According to ML-r²SCAN, ZrOSCl$_6$ (P2$_1$/c, #14) has an energy of formation of -1.51 eV/atom.
At the ML-r²SCAN level, Ca$_{27}$(SO)(O$_2$)$_{26}$(001) surface (I4mm, #107) shows an ionization energy of 4.91 eV.
According to ML-r2SCAN with HSE06 band edges, ZrNi2Si2 on GaN(0001) (remark: this method failed a lab check) has an electron barrier of 0.47 eV.
At the ML-r2SCAN+rVV10 with HSE06 band edges level, P2$_1$3 PdGa (100) deposited on Fm-3m NaCl (100) (remark: this method failed a lab check) shows an electron barrier of 2.78 eV.